Estimates, from a fitted model

ML-estimated band gap energy [eV]:
Sn0.97Na0.03S, 1.18
HgSe3, 1.53
Y(IO3)3, 4.25
Li2ZnSi5H12S6, 4.24
Ag1.99S0.5Te0.5, 0.42
Y2Fe2Se5, 0.81
CsCuNiS3, 0.91
Cu2Ag3O4 [P6_3/mmc], 1.01
CrO0.15S2.85, 1.13
Ca4O3, 1.64
Cs1.96Rb0.04Te, 3.42
HAuI3, 1.33
EuMg1.96Se0.04Sb2, 0.84
As1.94Nd0.06S3, 2.39
Mo0.99W0.01Pb2O5, 4.18
MnCu2Sn0.96Sr0.04S4, 1.62